These calculated values have been blurred a little, so none is exact

crystal & symmetry & system & method & binding energy (energy cost of separating the pair) for (F$_{\mathrm{O}}$–N$_{\mathrm{O}}$)$^{3+}$ from F$_{\mathrm{O}}^{1+}$ + N$_{\mathrm{O}}^{2+}$ [eV] \\
\hline
monoclinic O$_{2}$Zr & P2$_{1}$/c, monoclinic & complex of a fluorine substitutional on oxygen and a nitrogen substitutional on oxygen & approximate HSE06 & -0.86 \\